Approximate values from a learned model for known or invented materials.

- CaSc2Cu (space group P4/mmm): ML-DFT-r2SCAN resistivity times mean free path along worst axis 28.4 ×10⁻¹⁶ Ω m²
- Sm2Au4GeBi (space group P-3m1): ML-DFT-r2SCAN resistivity times mean free path along worst axis 38.3 ×10⁻¹⁶ Ω m²
- Al₄Pt₃HfCa₂ (space group P4̄m2, No. 115): ML-DFT-r2SCAN resistivity times mean free path along worst axis 52 ×10⁻¹⁶ Ω m²
- FeY₃ (space group Cmcm, No. 63): ML-DFT-r2SCAN resistivity times mean free path along worst axis 64 ×10⁻¹⁶ Ω m²
- Ca2Pt3In (space group R-3m): ML-DFT-r2SCAN resistivity times mean free path along worst axis 20.5 ×10⁻¹⁶ Ω m²
- Ni5MgB2 (space group Immm): ML-DFT-r2SCAN resistivity times mean free path along worst axis 17.3 ×10⁻¹⁶ Ω m²
- Ni₆MgSr (space group P4/mmm, No. 123): ML-DFT-r2SCAN resistivity times mean free path along worst axis 19.2 ×10⁻¹⁶ Ω m²
- Nb₃Au₂Sr (space group Pmm2, No. 25): ML-DFT-r2SCAN resistivity times mean free path along worst axis 31.4 ×10⁻¹⁶ Ω m²
- HfCrCuS₄ (space group Imma, No. 74): ML-DFT-r2SCAN resistivity times mean free path along worst axis 614 ×10⁻¹⁶ Ω m²
- Pt3Sn2Zr2 (space group C2/m): ML-DFT-r2SCAN resistivity times mean free path along worst axis 38.1 ×10⁻¹⁶ Ω m²
- InGeSe (space group I4/mmm, No. 139): ML-r²SCAN+rVV10 resistivity times mean free path along worst axis 48.8 ×10⁻¹⁶ Ω m²
- Cr₂MnCuO₆ (space group Cmmm, No. 65): ML-r²SCAN+U resistivity times mean free path along worst axis 112 ×10⁻¹⁶ Ω m²
- Sr6In2GaAg3N3 (space group P42/nnm): ML-DFT-r2SCAN resistivity times mean free path along worst axis 92 ×10⁻¹⁶ Ω m²
- RhNi₂Sc₃Ge₃ (space group P6̄2m, No. 189): ML-DFT-r2SCAN resistivity times mean free path along worst axis 52 ×10⁻¹⁶ Ω m²
- Mg₁₅Sc (space group P6̄m2, No. 187): ML-DFT-r2SCAN resistivity times mean free path along worst axis 20.6 ×10⁻¹⁶ Ω m²
- Au₂Rh₃Ca₄ (space group C2/m, No. 12): ML-DFT-r2SCAN resistivity times mean free path along worst axis 39.8 ×10⁻¹⁶ Ω m²
- La₂Ge₂Sn (space group Fdd2, No. 43): ML-DFT-r2SCAN resistivity times mean free path along worst axis 64 ×10⁻¹⁶ Ω m²
- NiPd₃Mg₂ (space group P4/mmm, No. 123): ML-DFT-r2SCAN resistivity times mean free path along worst axis 16.8 ×10⁻¹⁶ Ω m²
- ZnAl₃La₂P₄ (space group P1, No. 1): ML-DFT-r2SCAN resistivity times mean free path along worst axis 157 ×10⁻¹⁶ Ω m²
- Bi₈PtSm₄ (space group Pmm2, No. 25): ML-DFT-r2SCAN resistivity times mean free path along worst axis 112 ×10⁻¹⁶ Ω m²
- Ga₄AuPtBe₂ (space group Amm2, No. 38): ML-DFT-r2SCAN resistivity times mean free path along worst axis 18.2 ×10⁻¹⁶ Ω m²
- Au₂PdCu₂₄Al₆ (space group I4mm, No. 107): ML-DFT-r2SCAN resistivity times mean free path along worst axis 12.4 ×10⁻¹⁶ Ω m²
- Ca8La4Cu9Ag3 (space group P4/mmm): ML-DFT-r2SCAN resistivity times mean free path along worst axis 32.5 ×10⁻¹⁶ Ω m²
- STaRu2 (space group P4/mmm): ML-DFT-r2SCAN resistivity times mean free path along worst axis 27.0 ×10⁻¹⁶ Ω m²
- ZnHfGe₂ (space group P4/mmm, No. 123): ML-DFT-r2SCAN resistivity times mean free path along worst axis 14.6 ×10⁻¹⁶ Ω m²
- ordered ZnNiTe₀.₅Se₀.₅ (space group Cm, No. 8): ML-DFT-r2SCAN resistivity times mean free path along worst axis 82 ×10⁻¹⁶ Ω m²
- Ba3Mg2ScTi (space group R-3m): ML-DFT-r2SCAN resistivity times mean free path along worst axis 61 ×10⁻¹⁶ Ω m²
- HfTi2V (space group P4/mmm): ML-DFT-r2SCAN resistivity times mean free path along worst axis 15.9 ×10⁻¹⁶ Ω m²
- PdFe₄Ta₅ (space group P4/mmm, No. 123): ML-DFT-r2SCAN resistivity times mean free path along worst axis 31.2 ×10⁻¹⁶ Ω m²
- Bi₃SnAg₄Sr₂ (space group P4̄m2, No. 115): ML-r²SCAN+rVV10 resistivity times mean free path along worst axis 100 ×10⁻¹⁶ Ω m²
- Fe₄YKGe₂As₂ (space group P4/mmm, No. 123): ML-DFT-r2SCAN resistivity times mean free path along worst axis 139 ×10⁻¹⁶ Ω m²
- Zn₄Sr₂Ba (space group Immm, No. 71): ML-DFT-r2SCAN resistivity times mean free path along worst axis 25.5 ×10⁻¹⁶ Ω m²